Surrogate-model predictions

* wurtzite AlN in P63mc, first-neighbour pair formed by substitutional W on the Al site and the Co interstitial: surrogate HSE06 binding energy (positive if they attract) (Fermi level at the conduction band's bottom) 1.57 eV
* 4H-SiC in P63mc, 1NN complex of the P_Si substitutional defect with Se occupying one Si site: ML-HSE06 reaction energy gain for P_Si(+1) + Se_Si(+1) → P_Si–Se_Si(+2) -0.31 eV
* m-HfO2, Hf_O-Co_i complex: estimated HSE06 (remark: shallow levels aren't counted) ε(-2/-3) above the valence band maximum 5.53 eV
* BAs, diffusing Zr interstitials [+1], zinc-blende: ML-predicted r2SCAN kinetic barrier to long-range diffusion 2.87 eV